Estimated by a model fitted to DFT

ML-estimated r2SCAN+rVV10 gives P63/mmc PtSb(10-10) on I-4 Cu2ZnGeTe4(001) (remark: this method failed a lab check: work of separation) a work per unit area to separate the interface into two free surfaces of 0.8 J/m2.

ML-estimated r2SCAN+rVV10 predicts that Ni3Sn4(100) on top of nickel antimonide (10-10) has a work per unit area to separate the interface into two free surfaces of 2.5 J/m2.

ML-estimated r2SCAN+rVV10 predicts that TiTc(111) on top of lithium chloride (100) (remark: this method failed a lab check: work of separation) has a work per unit area to separate the interface into two free surfaces of 0.7 J/m2.

ML-estimated r2SCAN+rVV10 gives P63/mmc Hf(10-10) on P-3m1 HfTe2(0001) a work per unit area to separate the interface into two free surfaces of 1.5 J/m2.

ML-estimated r2SCAN+rVV10 gives ruthenium(10-11) on top of scandium digermanide (010) a work per unit area to separate the interface into two free surfaces of 4.5 J/m2.

ML-estimated r2SCAN+rVV10 predicts that cadmium(10-11) on top of BaAg5(11-21) has a work per unit area to separate the interface into two free surfaces of 1.7 J/m2.

ML-estimated r2SCAN+rVV10 gives niobium diantimonide (20-1) on top of TiGa3(101) a work per unit area to separate the interface into two free surfaces of 2.1 J/m2.

ML-estimated r2SCAN+rVV10 predicts that hafnium dihydride (112) on top of Nb5B6(010) has a work per unit area to separate the interface into two free surfaces of 4.1 J/m2.

ML-estimated r2SCAN+rVV10 gives Fm-3m ZrN(100) on P42/mnm GeO2(100) (remark: this method failed a lab check: work of separation) a work per unit area to separate the interface into two free surfaces of 2 J/m2.

ML-estimated r2SCAN+rVV10 gives BaAg5(11-21) on top of TbZn(110) a work per unit area to separate the interface into two free surfaces of 1.9 J/m2.

ML-estimated r2SCAN+rVV10 gives calcium selenide (100) on top of potassium arsenide (0001) a work per unit area to separate the interface into two free surfaces of 0.3 J/m2.

ML-estimated r2SCAN+rVV10 gives IrGe(011) on top of Ti3AlC(100) a work per unit area to separate the interface into two free surfaces of 3.4 J/m2.